Surrogate-model predictions

According to ML-estimated r²SCAN+rVV10, rhombohedral InF₃(0001) with a cubic Pd₁₃Te₃(111) overlayer (remark: this method failed a lab check: work of separation) has a work of separation of 0.8 J/m².

At the ML-estimated r²SCAN+rVV10 level, P4/mmm FeNi(001) on P-62m Pd2Ge(11-21) shows a work of separation of 3.4 J/m².

At the ML-estimated r²SCAN+rVV10 level, orthorhombic CaSO₄(001) with an orthorhombic P(010) overlayer shows a work of separation of 0.2 J/m².

According to ML-estimated r²SCAN+rVV10, Fd-3m LiGa(110) on Im-3m Li(100) has a work of separation of 1.2 J/m².

At the ML-estimated r²SCAN+rVV10 level, SiO₂(100) (I4̄2d) with a cubic V₃Si(100) overlayer (remark: this method failed a lab check: work of separation) shows a work of separation of 2.4 J/m².

According to ML-estimated r²SCAN+rVV10, Ag(111) in contact with rock salt-structured HfC(110) (remark: this method has passed no lab check, and failed one on pairs that react) has a work of separation of 2.7 J/m².

At the ML-estimated r²SCAN+rVV10 level, hexagonal PtSb(101̄0) with a cubic Al(110) overlayer shows a work of separation of 1.7 J/m².

According to ML-estimated r²SCAN+rVV10, tetragonal MgGeAs₂(100) with a hexagonal CrSb(101̄0) overlayer (remark: this method failed a lab check: work of separation) has a work of separation of 1 J/m².

At the ML-estimated r²SCAN+rVV10 level, hexagonal BeO(101̄0) with a cubic Mo(110) overlayer (remark: this method failed a lab check: work of separation) shows a work of separation of 1.3 J/m².

According to ML-estimated r²SCAN+rVV10, hexagonal ZnO(112̄0) with a hexagonal MgTe(112̄0) overlayer has a work of separation of 1 J/m².

At the ML-estimated r²SCAN+rVV10 level, Im-3m Ta(111) on Fm-3m Pt(100) shows a work of separation of 6.7 J/m².

According to ML-estimated r²SCAN+rVV10, tetragonal BaNb₄O₆(001) with a rhombohedral Pt₃Te₄(0001) overlayer has a work of separation of 0.8 J/m².

At the ML-estimated r²SCAN+rVV10 level, tetragonal NbAs(101) with a hexagonal Nb₂AlC(0001) overlayer shows a work of separation of 4.2 J/m².

At the ML-estimated r²SCAN+rVV10 level, Pnma Co2Si(100) on P42/mnm RuIn3(001) (remark: this method failed a lab check: work of separation) shows a work of separation of 3 J/m².

According to ML-estimated r²SCAN+rVV10, orthorhombic PbCl₂(001) with a rhombohedral Bi₃Se₄(0001) overlayer (remark: this method failed a lab check: work of separation) has a work of separation of 0.3 J/m².

At the ML-estimated r²SCAN+rVV10 level, hexagonal Zr₂InN(101̄0) with a trigonal TiTe₂(0001) overlayer shows a work of separation of 1.1 J/m².

According to ML-estimated r²SCAN+rVV10, cubic NaCl(100) with a cubic CuS₂(100) overlayer (remark: this method failed a lab check: work of separation) has a work of separation of 0.3 J/m².

At the ML-estimated r²SCAN+rVV10 level, K(110) on SrO-ended SrTiO3(001) (cubic perovskite structure) (remark: this method failed a lab check: a work of adhesion's change between two substrates) shows a work of separation of 0.2 J/m².

According to ML-estimated r²SCAN+rVV10, cubic CdS(110) with a tetragonal PaAs₂(001) overlayer (remark: this method failed a lab check: work of separation) has a work of separation of 1 J/m².

At the ML-estimated r²SCAN+rVV10 level, Pb(111) in contact with rock salt-structured HfN(001) (remark: this method has passed no lab check, and failed one on pairs that react) shows a work of separation of 1.5 J/m².

According to ML-estimated r²SCAN+rVV10, rhombohedral CaPdF₆(101̄1) with a TiSi₂(010) (Cmcm) overlayer (remark: this method failed a lab check: work of separation) has a work of separation of 4.2 J/m².

According to ML-estimated r²SCAN+rVV10, cubic V(100) with a cubic PdAs₂(100) overlayer has a work of separation of 3.9 J/m².

According to ML-estimated r²SCAN+rVV10, hexagonal ScB₂(0001) with a cubic YB₁₂(111) overlayer has a work of separation of 7.3 J/m².

At the ML-estimated r²SCAN+rVV10 level, Au(111) on V-ended V3Si(111) (A15 structure) (remark: this method has passed no lab check, and failed one on pairs that react) shows a work of separation of 3.4 J/m².

According to ML-estimated r²SCAN+rVV10, cubic Cu₂O(111) with a cubic ThGe(100) overlayer (remark: this method failed a lab check: work of separation) has a work of separation of 2.1 J/m².

At the ML-estimated r²SCAN+rVV10 level, cubic NiSi₂(110) with an orthorhombic W₂C(101) overlayer shows a work of separation of 3.3 J/m².

According to ML-estimated r²SCAN+rVV10, monoclinic HfSe₃(001) with a monoclinic Sr₂B₂O₅(001) overlayer has a work of separation of 0.4 J/m².

At the ML-estimated r²SCAN+rVV10 level, hexagonal Nb₃Se₄(112̄0) with a cubic FeCo(110) overlayer shows a work of separation of 1.8 J/m².

At the ML-estimated r²SCAN+rVV10 level, Pd(001) on IrO2(101) (rutile structure) (remark: this method has passed no lab check, and failed one on pairs that react) shows a work of separation of 2.5 J/m².

At the ML-estimated r²SCAN+rVV10 level, R-3m GeSb2Te4(0001) on Pm-3m Sr3BiN(110) shows a work of separation of 0.7 J/m².

According to ML-estimated r²SCAN+rVV10, hexagonal CuScO₂(101̄0) with a cubic AgI(110) overlayer has a work of separation of 0.3 J/m².

At the ML-estimated r²SCAN+rVV10 level, I4/mcm Mo2B(001) on I4/mmm MoSi2(110) shows a work of separation of 4.8 J/m².